amorphous As20Al20Te60 by ML-r²SCAN+D3 (remark: a learned potential made the glass) => per-atom formation energy -0.12 eV/atom
interface of Al0.75Ga0.25As0.375Sb0.625 with In0.8125Al0.1875As, strained to GaSb (001) by ML-HSE06+SOC (remark: this method failed a lab check) => band offset CBM(second layer) − CBM(first layer) -0.95 eV
WB2/diamond (111) contact by ML-r2SCAN => interface energy per unit area 3.62 J m-2
glassy Pt–As–Sb–S (16 at.% Pt, 11 at.% As, 9 at.% Sb and 64 at.% S) by ML-r²SCAN with HSE06's shift (remark: a learned potential made the glass; this method failed a lab check) => estimated optical band gap (Tauc) 1.80 eV
Ti3GeO8 (P21/m) by ML-PBEsol => shear modulus 88 GPa
ZnLi10Ba2GeH9 (P63/mmc) by ML-r²SCAN+rVV10 => estimated band-gap energy 0.00 eV
Ni4AuSm (P-6m2) by ML-r2SCAN (remark: 4f levels left out) => estimated band-gap energy 0.00 eV
wurtzite-stannite MgCu2SiSe4 by ML-r²SCAN+rVV10, quasi-harmonic to first order => average linear CTE at 300 K (r2SCAN) 9.2 10⁻⁶/K
Cu2CaAs2 (I4/mmm) by ML-r2SCAN => estimated band-gap energy 0.00 eV
Tl3Sc2LaTe12 (R3) by ML-HSE06 => estimated band-gap energy 0.94 eV
Mg3Ba4Si5 (R3) by ML-vdW-DF-cx => formation energy per atom -0.37 eV/atom
Ag9Al3Sr (C2/m) by ML-r2SCAN => plasma energy ħω_p 5.09 eV